Machine-learning estimates, not calculations

compound, case, theory, remark, result
monoclinic ZrO2, B_Zr substitution next to a vacant oxygen site, surrogate HSE06, shallow levels aren't counted, +2/+1 charge-state transition energy above the VBM 0.76 eV
m-HfO2, P-on-O substitution next to the Nb-on-Hf substitution, ML-estimated HSE06, shallow levels aren't counted, transition level above valence band (-1/-2) 4.77 eV